Estimates, from a fitted model

ML-estimated volume per atom [Å^3]:
monoclinic AgMo2O9P2 (P2_1/m, No. 11) is 12.51
Al0.62In0.38P is 22.2
Sb3Pb5S9Cl is 25.4
TiBTe4 is 25.7
rhombohedral Ag8HfO6 (R-3, No. 148) is 14.93
Cr3NO6 is 10.29
Gd4Au2S9 is 21.7
orthorhombic H3C3F0.02I0.98O2 (Cmce, No. 64) is 13.49